Predictions of a model fitted to DFT for possibly hypothetical materials:

When the (100) facet of tetragonal barium cobalt carbide (BaCo₂C₂) (P4/mbm, tetragonal) is calculated with ML-r2SCAN meta-GGA, the specific surface energy is 0.83 J/m2.
We ran ML-r2SCAN with HSE06 band edges on a ZrIr₃/SiGe(001) Schottky junction (remark: this method failed a lab check) and found that its Schottky barrier Φ_n is 0.62 eV.
We ran ML-r2SCAN+rVV10 on orthorhombic sodium hafnium silver oxide (NaHf₂Ag₃O₆) (Cmc2₁, orthorhombic) and found that its formation energy from the elements is -2.21 eV/atom.
We ran ML-r2SCAN+rVV10 on a Cr₃C₂(001)/CdP₂(100) junction (remark: this method failed a lab check) and found that its work of separation W_sep is 2.16 J/m2.
We ran ML-r2SCAN meta-GGA on rhombohedral barium copper palladium oxide (Ba₂CuPd₃O₁₂) (R3̄m, rhombohedral) and found that its shear elastic modulus is 45.6 GPa.
We ran ML-r2SCAN+rVV10 on the (101̄4) facet of rhombohedral calcium manganese hafnium selenide (CaMnHf₂Se₆) (R3̄m, rhombohedral) and found that its specific surface energy is 0.55 J/m2.
When AgNbO₃/BaₓPb₁₋ₓSnO₃ (x = 0.5), coherently strained to (001)-oriented LaGaO₃ is calculated with an ML model of a dielectric-dependent hybrid with spin–orbit coupling (remark: this method failed a lab check), the VBO (AgNbO₃ relative to Ba₀.₅Pb₀.₅SnO₃) is 0.66 eV.
We ran an ML model of the study of a defect (r2SCAN, against HSE06's band edges) on Pt in an interstitial position in orthorhombic GeO (germanous oxide) (P2₁2₁2₁, orthorhombic) (remark: further charges may be stable) and found that its defect formation energy at mid-gap under the most favorable growth conditions is 2.31 eV.
When amorphous Al38Ga35S27 is calculated with ML-r2SCAN+rVV10 (remark: a learned potential made the glass), the Young's modulus is 78 GPa.
When trigonal chromium tungsten selenide (Cr₂WSe₅) (P312, trigonal) is calculated with ML-HSE06 hybrid DFT, the predicted band gap E_g is 0.12 eV.
We ran ML-r2SCAN with HSE06's shift on amorphous As23Co77 (remark: a learned potential made the glass; this method failed a lab check) and found that its predicted optical band gap E_g from the Tauc plot is 2.91 eV.
We ran ML-r2SCAN meta-GGA on amorphous Co₆₇B₁₅Al₁₀Cr₈ (remark: a learned potential made the glass; the modulus is about 15% above a fully relaxed glass's) and found that its Young's modulus is 166 GPa.
We ran ML-r2SCAN+rVV10 with HSE06 band edges on the Pd(111)/LaGaO₃(100) (orthorhombic perovskite type) interface and found that its Schottky barrier Φ_n is 2.61 eV.
We ran an ML model of a dielectric-dependent hybrid with spin–orbit coupling on YₓBi₁₋ₓInO₃ (x = 0.5)/PbHfO₃, coherently strained to (001)-oriented KTaO₃ (remark: this method failed a lab check) and found that its CBO (PbHfO₃ relative to Y₀.₅Bi₀.₅InO₃) is -1.26 eV.
We ran ML-r2SCAN meta-GGA on rhombohedral BiTm₂Y₃Na₆O₁₂ (R3̄, rhombohedral) and found that its formation energy from the elements is -2.79 eV/atom.
When orthorhombic manganese zirconium tantalum oxide (Mn₂ZrTaO₈) (Cmmm, orthorhombic) is calculated with ML-r2SCAN+U, the shear elastic modulus is 96 GPa.
When the CuAu(101)/Al₂O₃(0001) (corundum structure) interface is calculated with ML-r2SCAN+rVV10 (remark: this method failed a lab check), the work of separation W_sep is 1.07 J/m2.
We ran ML-r2SCAN meta-GGA on monoclinic yttrium protactinium palladium selenide (Y₂Pa₄Pd₃Se₃) (C2/c, monoclinic) and found that its bulk modulus B_0 is 98 GPa.
We ran ML-r2SCAN+rVV10 with HSE06 band edges on I4/mmm In(101) on I4/mmm Sr4As2O(001), fit 2 (remark: this method failed a lab check) and found that its Schottky barrier Φ_n is 0.54 eV.
When hexagonal ordered Ba₀.₅Sr₀.₅S (P6₃/mmc, hexagonal) is calculated with ML-r2SCAN+rVV10, the valence-band hole effective mass is 1.02 m0.
When a Fe substitutional on Cu in tetragonal CuBaSeF (P4/nmm, tetragonal) is calculated with ML-r2SCAN with HSE06 band edges (remark: further charges may be stable), the charge-state transition level (+1/0) referenced to the VBM is 1.27 eV.
When amorphous Ho0.7Al0.3O1.5 on Si is calculated with ML-r2SCAN with hybrid band edges, after melting in r2SCAN (remark: this method failed a lab check; 4f levels left out), the CBO (Ho₀.₇Al₀.₃O₁.₅ relative to Si) is 1.75 eV.
We ran ML-HSE06 hybrid DFT on a F substitutional on S in orthorhombic IrSbS (Pbca, orthorhombic) (remark: further charges may be stable) and found that its charge-state transition level (+1/0) referenced to the VBM is 1.43 eV.
We ran ML-r2SCAN meta-GGA on rhombohedral sodium lead oxide (NaPb₃O₆) (R3, rhombohedral) and found that its predicted band gap E_g is 0.00 eV.